Surrogate-model predictions

HfO2 (Pca21), diffusing Ru interstitials, q = 0, polar orthorhombic
functional: estimated r2SCAN
energy barrier for diffusion (excluding formation): 1.85 eV

monoclinic ZrO2 (P21/c), rhenium on the zirconium site paired with strontium in place of one zirconium atom
functional: estimated HSE06
binding energy (positive if they attract) (Re_Zr(+3) + Sr_Zr(0) → Re_Zr–Sr_Zr(+3)): 0.25 eV

GaN (P63mc), W_Ga with a neighbouring V_Ga with charge 0, wurtzite
functional: ML-HSE06
migration energy: 3 eV

4H-SiC, Zn occupying one Si site directly beside the Mg_Si substitutional defect
functional: ML-predicted HSE06
binding energy for E_F pinned at the valence band's top: 0.11 eV

ZB GaAs, Fe on Ga's site next to interstitial O
functional: ML-estimated HSE06
remark: shallow levels aren't counted
thermodynamic charge transition level (0/-1) from the valence band: 0.5 eV

beta-Ga2O3, Y_Ga-F_i complex
functional: surrogate HSE06
fixed-charge binding energy (q = +1): 0.5 eV

2H-AlN, nearest-neighbor pair of phosphorus in place of one aluminum atom and iron on the aluminum site
functional: surrogate HSE06
remark: shallow levels aren't counted
thermodynamic charge transition level (+2/+1) from the valence band: 2.1 eV

alpha-alumina, interstitial vanadium atom adjacent to a Hf atom occupying an Al lattice site
functional: surrogate HSE
remark: shallow levels aren't counted
acceptor level (0/−) above E_v: 7.04 eV